Surrogate-model predictions

cementite-type Cr₃C (011) on a rhombohedral NaNO₃ (101̄4) substrate | ML-estimated r2SCAN+rVV10 (remark: this method failed a lab check: work of separation) | work of interfacial separation: 1.94 J/m2
trigonal La₂O₃ (011̄1) on a triclinic HfZrO₄ (001) [baddeleyite (001)] substrate | ML-estimated r2SCAN+rVV10 | work of interfacial separation: 1.95 J/m2
Fm-3m Cu(110) on Cmcm YGe3(001) | ML-estimated r2SCAN+rVV10 | work of interfacial separation: 2.47 J/m2
bct In (101) on a tetragonal InGaP₂ (100) [zincblende (110)] substrate | ML-estimated r2SCAN+rVV10 (remark: this method failed a lab check: work of separation) | work of interfacial separation: 0.85 J/m2
hexagonal AlB₂ (0001) on a tetragonal MgSiAs₂ (100) substrate | ML-estimated r2SCAN+rVV10 (remark: this method failed a lab check: work of separation) | work of interfacial separation: 1.38 J/m2
P63/mmc Nb2GaC(0001) on I4/mmm TiGa3(101) | ML-estimated r2SCAN+rVV10 | work of interfacial separation: 3.71 J/m2
cubic MgAu (100) on an orthorhombic Ca₃GeO (121) substrate | ML-estimated r2SCAN+rVV10 (remark: this method failed a lab check: work of separation) | work of interfacial separation: 1.64 J/m2
Cmcm Nb2B3(010) on P-1 Ca2V2O7(101) | ML-estimated r2SCAN+rVV10 (remark: this method failed a lab check: work of separation) | work of interfacial separation: 1.74 J/m2
ζ-Fe2N-type W₂C (101) on a tetragonal NbP (101) substrate | ML-estimated r2SCAN+rVV10 | work of interfacial separation: 4.27 J/m2
Pd (001) on β-gallia-structured Ga₂O₃ (010) | ML-estimated r2SCAN+rVV10 (remark: this method failed a lab check: a work of adhesion's change between two substrates) | work of separation (WoS): 1.84 J/m2
cubic Rb₂TeCl₆ (100) on a MoSi2-type OsAl₂ (001) substrate | ML-estimated r2SCAN+rVV10 | work of interfacial separation: 0.39 J/m2
hexagonal Pt₂Ge (101̄1) on a cubic SrTl (110) substrate | ML-estimated r2SCAN+rVV10 | work of interfacial separation: 2.58 J/m2